# Properties predicted by machine learning for possibly hypothetical materials (not calculations)

ML-r2SCAN+rVV10 gives 2L-CrSe$_2$ (remark: this method failed a lab check) a work of adhesion (W$_{ad}$) of 0.441 J/m².

ML-DFT-r2SCAN predicts that the (010) surface of TiSiO4 (Cmmm) has a surface formation energy of 0.80 J/m².

ML-r2SCAN and r2SCAN+rVV10 gives Cs$_3$In$_2$Br$_9$ (P6$_3$/mmc, No. 194) a low-frequency dielectric constant of 6.8.

ML-r2SCAN+rVV10 gives the (11-23) surface of MnGe3Te4 (R3m) an E$_{vac}$ − E$_{VBM}$ of 4.75 eV.

ML-DFT-r2SCAN gives the (10-13) surface of Li2Mn3SiO6 (P31m) a surface formation energy of 0.98 J/m².

ML-DFT-r2SCAN gives the (40-1) surface of BaHf(AsO4)2 (C2/m) a surface formation energy of 0.67 J/m².

ML-r2SCAN+rVV10 predicts that C$_{14}$H$_6$CaCuN$_2$O$_8$ (P2$_1$/c, No. 14) has a G-modulus of 12.4 GPa.

ML-DFT-r2SCAN predicts that PtV in contact with amorphous HfO$_2$ (remark: a learned potential made the glass) has a work of adhesion W$_{ad}$ for rigid separation of 2.92 J/m².

ML-r2SCAN+U gives ZnMnTeO$_6$ (P312, No. 149) a bulk modulus of 153 GPa.

ML-DFT-r2SCAN gives Mg$_{16}$Zn$_3$Cd$_9$O$_{28}$ (P-4m2, No. 115) (at 300 kelvin) a k$_L$ (no isotope scattering) of 10.9 W m⁻¹ K⁻¹.

ML-r2SCAN+rVV10 predicts that a-Y–Al–Hf–Ge–O (11.8 at.% Y, 10 at.% Al, 9.6 at.% Hf, 5.5 at.% Ge and 63 at.% O) (remark: a learned potential made the glass) has an energy of formation from the elements of -3.34 eV/atom.

ML-DFT-r2SCAN predicts that Pd3SnO6 (Cmmm) has a bulk modulus of 196 GPa.

ML-DFT-r2SCAN gives GeSi$_6$C$_7$ (P6$_3$, No. 173) an electron effective mass m* of 0.42 m₀.

ML-DFT-r2SCAN predicts that Nb$_7$SnO (112) (I-4m2, No. 119) has a surface formation energy of 2.03 J/m².

ML-r2SCAN+rVV10 predicts that amorphous Si96Ca4 oxynitride with 42% N (remark: a learned potential made the glass) has an energy of formation from the elements of -2.08 eV/atom.

ML-r2SCANh predicts that BaBe(CN$_2$)$_2$ (P-1, No. 2) has a low-frequency dielectric constant of 8.7.

ML-r2SCAN+rVV10 gives Pd(111) on TeO$_2$(100) (paratellurite structure) (remark: this method failed a lab check) a separation work of 0.83 J/m².

ML-r2SCAN+rVV10 gives a-Zn–Sr–Si–O (30.4 at.% Zn, 14.5 at.% Sr, 3.4 at.% Si and 51.7 at.% O) (remark: a learned potential made the glass) an E of 70 GPa.

ML-DFT-r2SCAN gives Co$_2$Ni$_8$Pd (C2/m, No. 12) a G-modulus of 96 GPa.

ML-DFT-HSE06 gives LaAgTe$_2$O$_8$ (11-1) (C2/m, No. 12) (from the bulk band edges) an E$_{vac}$ − E$_{VBM}$ of 7.45 eV.

ML-r2SCAN and r2SCAN+rVV10 predicts that CuAlCOCl$_4$ (P-1, No. 2) has a low-frequency dielectric constant of 4.09.

ML-DFT-r2SCAN gives Zn$_6$Hg$_2$SeS$_7$ (118) (P-4m2, No. 115) an E$_{vac}$ − E$_{VBM}$ of 6.08 eV.

ML-r2SCAN with HSE06 band edges gives ZrGa$_2$ on top of Si(110), with segregated B (remark: this method failed a lab check) a Schottky barrier to the conduction band of 0.43 eV.

ML-r2SCAN+U gives PdCrGeO$_6$ (P4$_2$nm, No. 102) a G-modulus of 109 GPa.